Learned estimates of DFT results (not simulated directly)

* Mo(111)/single-layer α-In2Se3 (tetrahedral In down) junction: ML-r²SCAN+rVV10 energy per unit area to separate the interface into unrelaxed slabs 4.82 J m⁻²
* Gd4Co3S3O9 (Cmc21, no. 36): ML-DFT-r2SCAN K_0 115 GPa
* SrTa2N4 (Ama2, no. 40): ML-DFT-r2SCAN optical dielectric constant calculated with r2SCAN 7.64
* amorphous Te64Pt36 oxide: ML-r²SCAN+rVV10 (remark: a learned potential made the glass) Young modulus 50.6 GPa
* Y(0001) on Al-ended Ti2AlN(0001) (211 MAX structure): ML-r²SCAN+rVV10 (remark: this method failed a lab check) work of separation 2.68 J m⁻²
* Ta9VO25 (I-4): ML-DFT-r2SCAN electron band mass 2.54 m_e
* SrYAgTe3 (P-1, no. 2): ML-r²SCAN+rVV10 electron band mass 0.50 m_e
* cubic ruthenium ditelluride, substitutional Cl on the Te site: ML-r²SCAN with HSE06 band edges (remark: further charges may be stable) (1+/0) defect level above the top of the valence band 0.73 eV